Estimated by a model fitted to DFT

At the surrogate r²SCAN+rVV10 level, cubic Na2S (110)/GaSe (0001) [P63/mmc] shows a work of separation of 0.26 J m⁻².